Machine-learning estimates, not calculations

estimated HSE06 run on 4H-SiC, Pd atom occupying a Si lattice site next to a Fe interstitial defect (Pd_Si–Feᵢ) (remark: shallow levels aren't counted) finished: transition level above valence band (-1/-2) = 2.97 eV
ML-predicted HSE06 run on anatase TiO2 (I41/amd), Al on Ti's site next to Ba on Ti's site finished: binding energy (positive if they attract) (Al_Ti(-1) + Ba_Ti(0) → Al_Ti–Ba_Ti(-1)) = 0.86 eV
ML-predicted HSE06 run on β-Ga₂O₃, Ge atom occupying a Ga lattice site next to a Na atom occupying a Ga lattice site (GeGa–NaGa) finished: binding energy (positive if they attract) (Ge_Ga(+1) + Na_Ga(-2) → Ge_Ga–Na_Ga(-1)) = 0.97 eV
ML-estimated HSE06 run on monoclinic HfO2 (P21/c), Ag on Hf's site next to B on Hf's site (remark: shallow levels aren't counted) finished: transition level above valence band (-2/-3) = 2.12 eV
estimated HSE06 run on zinc-blende AlAs, Mo atom occupying an Al lattice site next to a Fe interstitial defect (Mo_Al–Feᵢ) finished: binding energy (positive if they attract) (between neutral defects) = 0.52 eV
estimated HSE06 run on bixbyite In₂O₃ (Ia3̄), Ca atom occupying an In lattice site next to a S atom occupying an O lattice site (CaIn–SO) finished: binding energy (positive if they attract) (Fermi level at the host's own trapped hole's level) = 2.34 eV
surrogate HSE06 run on zinc-blende GaAs (F-43m), Se on As's site next to Sn on Ga's site (remark: shallow levels aren't counted) finished: transition level above valence band (+2/0) = 1.03 eV
surrogate HSE06 run on 2H-WSe₂, B atom occupying a W lattice site next to a Be atom occupying a W lattice site (BW–BeW) finished: binding energy (positive if they attract) (B_W(-1) + Be_W(-1) → B_W–Be_W(-2)) = 0.15 eV
ML-HSE06 run on low quartz (SiO₂), As atom occupying a Si lattice site next to a Li atom occupying a Si lattice site (AsSi–LiSi) (remark: shallow levels aren't counted) finished: transition level below conduction band (+1/0) = 6.43 eV
estimated HSE06 run on argutite (GeO₂), Be atom occupying a Ge lattice site next to a C interstitial defect (Be_Ge–Cᵢ) (remark: shallow levels aren't counted) finished: transition level below conduction band (+2/0) = 1.39 eV
ML-predicted HSE06 run on alpha-Al2O3 (R-3c), Li on Al's site next to Lu on Al's site finished: binding energy (positive if they attract) (Li_Al(+1) + Lu_Al(0) → Li_Al–Lu_Al(+1)) = 0.69 eV
ML-predicted HSE06 run on wurtzite AlN (P63mc), P on Al's site next to S on N's site finished: binding energy (positive if they attract) (between neutral defects) = 1.96 eV
surrogate HSE06 run on monoclinic ordered Hf₀.₅Zr₀.₅O₂ (Pc), Mg atom occupying a Zr lattice site next to a Hf vacancy defect (MgZr–VHf), chemically ordered alloy finished: binding energy (positive if they attract) (Fermi level at the conduction band's bottom) = -0.91 eV
ML-HSE06 run on β-Si₃N₄, S atom occupying a N lattice site next to a S atom occupying a N lattice site (SN–SN) finished: binding energy (positive if they attract) (between neutral defects) = 1.38 eV
ML-predicted r2SCAN run on zinc-blende ZnTe (F4̄3m), Mo interstitial migration, q=+2 finished: migration barrier = 1.03 eV
ML-estimated HSE06 run on wurtzite GaN (P63mc), Sr on Ga's site next to Zn on Ga's site finished: binding energy (positive if they attract) (Sr_Ga(+1) + Zn_Ga(0) → Sr_Ga–Zn_Ga(+1)) = 0.78 eV
ML-estimated HSE06 run on hafnon (HfSiO₄), hafnium divacancy (VHf–VHf) finished: binding energy (positive if they attract) (v_Hf(-2) + v_Hf(0) → v_Hf–v_Hf(-2)) = 1.71 eV
ML-estimated HSE06 run on monoclinic ZrO2 (P21/c), Si on O's site next to Ti on Zr's site (remark: shallow levels aren't counted) finished: transition level below conduction band (+6/+4) = 3 eV
ML-predicted HSE06 run on B4 ZnO, Fe atom occupying a Zn lattice site next to a Mg atom occupying a Zn lattice site (FeZn–MgZn) finished: binding energy (positive if they attract) (between neutral defects) = 0.02 eV
ML-predicted r2SCAN run on zinc-blende GaP (F4̄3m), Vac_P-mediated F_P diffusion, q=+1 finished: migration barrier = 2.52 eV
ML-estimated HSE06 run on 2H-MoS₂ (P6₃/mmc), Se atom occupying a S lattice site next to an Y atom occupying a Mo lattice site (SeS–YMo) (remark: shallow levels aren't counted) finished: transition level above valence band (-1/-2) = 0.69 eV
surrogate r2SCAN run on rhombohedral LaAlO₃ (R3̄c), Pt interstitial migration, q=+2 finished: migration barrier = 2.51 eV
surrogate HSE06 run on diamond cubic Si (Fd3̄m), Cr interstitial defect next to a Mn interstitial defect (Crᵢ–Mnᵢ) finished: binding energy (positive if they attract) (Fermi level at mid-gap) = 0.55 eV
surrogate HSE06 run on zinc-blende Si₀.₅Ge₀.₅, Zn atom occupying a Si lattice site next to a Mn interstitial defect (Zn_Si–Mnᵢ), chemically ordered alloy finished: binding energy (positive if they attract) (Zn_Si(-2) + Mn_i(+1) → Zn_Si–Mn_i(-1)) = 1.08 eV
ML-estimated HSE06 run on zinc-blende ZnSe (F4̄3m), Vac_Se-mediated I_Se diffusion, q=-1 finished: migration barrier = 2.69 eV
ML-predicted HSE06 run on zircon (ZrSiO₄), C atom occupying a Si lattice site next to a Ca atom occupying a Zr lattice site (CSi–CaZr) finished: binding energy (positive if they attract) (C_Si(+1) + Ca_Zr(-2) → C_Si–Ca_Zr(-1)) = 1.3 eV
ML-estimated HSE06 run on cubic Y₂O₃ (Ia3̄), Si atom occupying an Y lattice site next to a Mn interstitial defect (Si_Y–Mnᵢ) finished: binding energy (positive if they attract) (Si_Y(+1) + Mn_i(+1) → Si_Y–Mn_i(+2)) = 0.96 eV
ML-estimated HSE06 run on zinc-blende InP (F4̄3m), Ag atom occupying an In lattice site next to an In vacancy defect (AgIn–VIn) finished: binding energy (positive if they attract) (Fermi level at the valence band's top) = 1.23 eV
ML-HSE06 run on diamond-cubic C (Fd3̄m), O interstitial migration, q=-2 finished: migration barrier = 3.28 eV
surrogate HSE06 run on monoclinic InGaZnO₄ (P2/m), Mg atom occupying a Zn lattice site next to a vanadium interstitial defect, chemically ordered alloy finished: binding energy (positive if they attract) (Mg_Zn(0) + vanadium_i(+1) → Mg_Zn–vanadium_i(+1)) = 0.08 eV
ML-HSE06 run on tungstenite (WS₂) (P6₃/mmc), F atom occupying a S lattice site next to an O interstitial defect (F_S–Oᵢ) finished: binding energy (positive if they attract) (Fermi level at the conduction band's bottom) = 1.12 eV
estimated HSE06 run on CuAu-type In₀.₅Ga₀.₅As, Ge atom occupying a Ga lattice site next to a H interstitial defect (Ge_Ga–Hᵢ), chemically ordered alloy finished: binding energy (positive if they attract) (Fermi level at mid-gap) = -0.31 eV